Properties predicted by machine learning for materials that may not exist (not first-principles results).

When Cs3La9Ni4O24 (space group P1) is calculated with ML-HSE06, the estimated band gap is 2.11 eV.
When Zn7Cu3Pt22O34 (space group P31m) is calculated with ML-r2SCAN, the elastic shear modulus is 54 GPa.
When PSnIrO6 (space group Pnn2) is calculated with ML-r²SCAN+U (remark: without LO-TO splitting), the maximum zone-center phonon frequency (no LO-TO splitting) is 1006 cm^-1.
We ran ML-r2SCAN on Ba2Au4Ge3Rh (space group P-4m2) and found that its plasma frequency is 3.85 eV.
When the (116) facet of orthorhombic Cu5FePt6 (space group Immm, #71) is calculated with ML-r2SCAN, the work function Φ is 5.12 eV.
We ran ML-r2SCAN on the (001) facet of tetragonal Ag2Si2Y (space group I4/mmm, #139) and found that its work function Φ is 3.86 eV.
When monoclinic CTi6Zn2 (space group P21/c, #14) is calculated with ML-r2SCAN, the E_form is -0.34 eV per atom.
We ran ML-r²SCAN+rVV10 on the interface between Ir(001) and 4H-type SiC(11−20) (remark: this method failed a lab check) and found that its interfacial work of separation is 4.23 J/m^2.
When amorphous SiTiON (19.8 at.% Si, 15.5 at.% Ti, 53.1 at.% O and 11.7 at.% N) is calculated with ML-r2SCAN (remark: a learned potential made the glass), the formation energy E_f is -2.56 eV per atom.
We ran ML-r2SCAN on monoclinic Ag3GeIn3S12Sn2 (space group Cm, #8) and found that its bulk modulus B0 is 42.7 GPa.
When V(P) in orthorhombic Al2P4Sr3 (space group Pnnm, #58) is calculated with ML-DD-RSH-CAM (remark: further charges may be stable), the (-/0) CTL above the VBM is 1.70 eV.
We ran ML-r²SCAN, quasi-harmonic to first order on monoclinic HfO4Tl (space group P21/c, #14) and found that its r²SCAN orientation-averaged coefficient of linear thermal expansion at 300 K is 4.4 ×10⁻⁶ K⁻¹.